Rough figures, taken from calculations and perturbed at random.

The approximate DFT-r2SCAN value of the solute-vacancy binding energy (positive if they attract) for vacancy-mediated Cr diffusion on the Rh sublattice in fcc rhodium (#225) is -0.1 eV.
In approximate DFT-HSE06, the transition level below conduction band (-1/-2) associated with the complex formed by a Hf substitutional on Y and an O monovacancy in cubic yttrium oxide (#206) is about -0.16 eV.
Using approximate DFT-r2SCAN, we find that the segregation energy (from the interior of Si0.75Ge0.25) for an interfacial Pb_Ge or Pb_Si defect in the Si0.75Ge0.25/Si(110) heterostructure (0.6×10¹⁴ per cm²) (remark: the alloy is an ordered stand-in) is about 0.0 eV.
The approximate r2SCAN+rVV10 with HSE06 band edges functional places the electron barrier from the lower sheet into the upper for the 2D heterostructure WSeTe/PtSe2 at 0.9 eV.
Checked the approximate HSE06 (VASP, unrelaxed) shift of the electron barrier for P substituting for Si in atomic layer 2 of the interface between amorphous Ti0.50Si0.50 and Si (site 2, coordinated by 1 Ti and 4 Si, sample 26) and got -0.1 eV.
The table lists the approximate r2SCAN (VASP, relaxed) shift of the electron barrier for the Sn-doped a-Ti0.50Si0.50/Si contact (sample 7, dopant on Si site 11 in the film, coordination 7 Ti + 2 Si) as about 0.0 eV.
Entry for a film of I4/mcm Ir3Si(001) on Fm-3m CaF2(110) (remark: this method failed a lab check: work of separation): approximate r2SCAN+rVV10 work of separation = 0.4 J/m².
For a system consisting of the complex formed by an Al substitutional on Zr and a C substitutional on O in HZO (#7, an ordered alloy) (remark: the host may rearrange around C_O(+4)), the approximate PBE0 binding energy (positive if they attract) (Al_Zr(-1) + C_O(+4) → Al_Zr–C_O(+3)) is 3.06 eV.
If approximate DFT-r2SCAN is used for vacancy-mediated vanadium diffusion on the Ni sublattice in fcc nickel (#225), the resulting vacancy formation energy is 0.94 eV.
The shift of the electron barrier obtained with approximate HSE06+SOC for substitutional B on the Ge site coordinated by 5 Ti and 2 Ge (site 3) in an amorphous Ti0.50(Si,Ge)0.50 contact layer on Si0.5Ge0.5 (sample 3) is about -0.23 eV.
For a system consisting of P-4m2 AlGaAs2(100) [zincblende (110)] grown on P-3m1 HfS2(0001), the approximate r2SCAN+rVV10 with HSE06 band edges valence offset (film less substrate) is 0.8 eV.
